# Output of a DFT surrogate for known or invented materials (not simulated directly)

Ag2LaN2Ta2Ti3 (P4/mmm, No. 123) | ML-r²SCAN | unscreened plasma energy of free electrons: 2.84 eV
Ba21Mg21Pt13Sr14Zn3 (Pm, No. 6) | ML-r²SCAN | unscreened plasma energy of free electrons: 1.79 eV
AlGa3Ir2LaY (P-3m1, No. 164) | ML-r²SCAN | unscreened plasma energy of free electrons: 4.23 eV
Ga4PSc (C2/m, No. 12) | ML-r²SCAN | unscreened plasma energy of free electrons: 5.08 eV
GeMg2Pt (Pmmn, No. 59) | ML-r²SCAN | unscreened plasma energy of free electrons: 5.13 eV
Ni2ScSi2 (Im-3, No. 204) | ML-r²SCAN | unscreened plasma energy of free electrons: 4.53 eV
Ca5Ga (P-62m) | ML-r²SCAN | unscreened plasma energy of free electrons: 2.36 eV
Cu2Ru9Sn4YZr2 (P4, No. 75) | ML-r²SCAN | unscreened plasma energy of free electrons: 3.40 eV
GeSe3Sn3Sr6Te2 (Cmcm, No. 63) | ML-r2SCAN+rVV10 | unscreened plasma energy of free electrons: 1.94 eV
Ag2CaSnSr2 (Imm2, No. 44) | ML-r²SCAN | unscreened plasma energy of free electrons: 2.82 eV
Hf4SbAsP2 (P-6m2) | ML-r²SCAN | unscreened plasma energy of free electrons: 2.58 eV
Ca2Ru2Ta (I4/mmm, No. 139) | ML-r²SCAN | unscreened plasma energy of free electrons: 3.59 eV
La4NiGa (P21/m) | ML-r²SCAN | unscreened plasma energy of free electrons: 2.34 eV
C4SY6 (Cmcm, No. 63) | ML-r²SCAN | unscreened plasma energy of free electrons: 1.32 eV
AlGe3Ru4 (P4/mmm, No. 123) | ML-r²SCAN | unscreened plasma energy of free electrons: 6.02 eV
MgPbRh (P-62m, No. 189) | ML-r²SCAN | unscreened plasma energy of free electrons: 3.85 eV
Zr2Co3Al (P63/mmc) | ML-r²SCAN | unscreened plasma energy of free electrons: 2.51 eV
Au4La2MgNi3 (P-4m2, No. 115) | ML-r²SCAN | unscreened plasma energy of free electrons: 3.78 eV
HfIr5Zr6 (Immm, No. 71) | ML-r²SCAN | unscreened plasma energy of free electrons: 3.79 eV
Sb5Sn3Zr (P-3, No. 147) | ML-r2SCAN+rVV10 | unscreened plasma energy of free electrons: 2.92 eV
Al3CoCu2TiZr2 (Amm2, No. 38) | ML-r²SCAN | unscreened plasma energy of free electrons: 2.56 eV
AlCu2 (Cmcm, No. 63) | ML-r²SCAN | unscreened plasma energy of free electrons: 7.94 eV
Al4Cu2Pd9Zn9 (R3m, No. 160) | ML-r²SCAN | unscreened plasma energy of free electrons: 5.89 eV
ZrTa7Si8Ru8 (P-6m2) | ML-r²SCAN | unscreened plasma energy of free electrons: 2.54 eV